| Compound | Functional | Interface energy [J/m²] |
|---|---|---|
| Cd₂SeTe (110)–Ti₃Ga interface | ML-r2SCAN | 0.29 |
| 6H-SiC (0001̄)–Be interface | ML-r2SCAN | 2.06 |
| PdSn on Ge(110) | ML-r2SCAN | 0.72 |
| TiAl2 on 4H-SiC(000-1) | ML-r2SCAN | 1.60 |
| AlGaN₂ (0001)–Nb₃Ge interface | ML-r2SCAN | 0.70 |
| Nb3Ge on AlGaAs2(110) | ML-r2SCAN | 0.75 |
| AlSb (110)–IrGa interface | ML-r2SCAN | 0.20 |
| In₂AsP (001)–W₂B interface | ML-r2SCAN | 1.66 |
| CoSi2 on 3C-SiC(001) | ML-r2SCAN | 1.96 |
| O-terminated diamond (100)–Mg₂Au interface | ML-r2SCAN | -4.30 |
| InAlAs₂ (110)–Zr₂Cu interface | ML-r2SCAN | -0.56 |
| Cd₂SeTe (110)–NiZn interface | ML-r2SCAN | 0.90 |
| PdTe on InP(001) | ML-r2SCAN | 0.55 |
| Mg on GaP(001) | ML-r2SCAN | -0.03 |
| CdSe (101̄0)–Zr₅Ge₃ interface | ML-r2SCAN | -0.27 |
| AlGaSb₂ (110)–TiCu₂Al interface | ML-r2SCAN | 0.96 |